Predictions of a model fitted to DFT for materials that may not exist (not simulated directly)

At the ML-r²SCAN level, AcAlBN<sub>3</sub> (P2<sub>1</sub>) shows a formation energy per atom of -1.46 eV per atom.
At the ML-r2SCANh level, Mg<sub>7</sub>Sr<sub>8</sub>GaS<sub>16</sub> (P2) shows a formation energy per atom of -1.98 eV per atom.